The following values are all machine-learning estimates of the named functional's results, rather than calculations or measurements. Some random noise has been added.

For the minimum segregation energy (interface minus semiconductor interior, at the most favourable site) for a single In atom replacing Ge at the junction of Er5Si3 and Ge(111) (remark: an idealized interface), the estimated r2SCAN value is about -0.9 eV.
Our estimated r2SCAN estimate of the segregation energy for an extra Nb atom between lattice sites at the Sn/Si(110) interface (remark: an idealized interface) is -1.6 eV.
Result for a single vanadium interstitial at the Si(110) face beneath a layer of Au (remark: an idealized interface), estimated r2SCAN level, best-site segregation energy: -1.8 eV.
The table lists the estimated r2SCAN best-site segregation energy (interface minus semiconductor interior) for N at a site normally held by Ge sitting between the RhSi (FeSi type) film and the Ge(001) surface (remark: an idealized interface) as about -1.4 eV.
Going by estimated r2SCAN, the best-site segregation energy (interface minus semiconductor interior) for the Nb/SiGe(110) heterointerface hosting N at a site normally held by Si (remark: an idealized interface) should be -2.98 eV.
The short answer is that the estimated r2SCAN interfacial segregation energy (energy at the preferred interface site, taking the semiconductor interior as zero) for interstitial Ti in the interfacial region of Mo3Ge/Si(111) (remark: an idealized interface) is about -2.06 eV.
For Se on a host lattice site at the junction of HfOs and Si(110) (remark: an idealized interface), the estimated r2SCAN best-site segregation energy is -1.71 eV.
Estimated r2SCAN puts the segregation energy (final minus initial energy as the dopant leaves the semiconductor interior for the best interface site) for a single C atom replacing Si at an interface site in the Hf3Si2/Si(111) stack (remark: an idealized interface) at about -0.9 eV.
Estimated r2SCAN interfacial segregation energy (energy at the preferred interface site, taking the semiconductor interior as zero) for S on the Ge sublattice at the plane of contact between Pt2Ge and Ge(001) (remark: an idealized interface): about -2.3 eV.
Question: For N at a site normally held by Si at the buried interface of Ni2B-covered Si(111) (remark: an idealized interface), what is the best-site segregation energy (interface minus semiconductor interior) in estimated r2SCAN? Answer: about -1.9 eV.
Estimated r2SCAN puts the segregation energy for interstitial Na at the interface of YPd3 (relaxed from COD 1522384) on Ge(111) (remark: an idealized interface) at -1.38 eV.
We consider Ti5Sn3 on Si(111) with a substitutional Ge atom at the interface (remark: an idealized interface), for which the estimated r2SCAN interface segregation energy (referenced to the dopant inside the semiconductor, negative if the best interface site attracts it) is -0.10 eV.
